Surrogate-model predictions

At the ML-estimated HSE06 level, a nearest-neighbor pair of Pd substituting for Ge and an As atom occupying a Ge site in germanium shows a neutral binding energy of 0.96 eV.

According to ML-HSE06, an extra Na atom between lattice sites in the first coordination shell of B on the C sublattice in diamond has a binding energy for B_C(-1) + Na_i(+1) → B_C–Na_i(0) of 1.25 eV.